Calculated results with some random noise added

Formula, Case, Method, Remark, Result
monoclinic HfO2, one N atom in place of a host O atom paired with the Cu interstitial at nearest-neighbour distance, approximate HSE06, -, binding energy of the complex formed via N_O(-1) + Cu_i(+2) → N_O–Cu_i(+1) 0.54 eV
rutile SnO2, substitutional Zn on the Sn site and the Sb_Sn substitutional defect on neighbouring sites, approximate HSE06, the host may rearrange around Zn_Sn(+2), equilibrium binding energy at the valence band's top -0.42 eV